Rough figures, taken from calculations and perturbed at random

- monoclinic HfO2, sulfur replacing an oxygen atom next to tantalum substituting for hafnium: approximate HSE06 (remark: S_O–Ta_Hf(+5) may not be converged; the host may rearrange around S_O–Ta_Hf(+5); a level of S_O–Ta_Hf may be missing) +5/+3 thermodynamic level (from VBM) 1.04 eV
- monoclinic ZrO2, Mg on the Zr site beside La in place of one Zr atom: approximate HSE06 (remark: the host may rearrange around La_Zr–Mg_Zr(0); the host may rearrange around La_Zr–Mg_Zr(-1)) location of ε(0/-1) above the valence band edge 1.28 eV
- 2H-AlN, Si on Al's site next to Ti on Al's site: approximate HSE06 transition level above valence band (0/-1) 5.92 eV
- α-Al2O3, Ti_Al-H_i pair: approximate HSE06 location of ε(+1/0) above the valence band edge 4.07 eV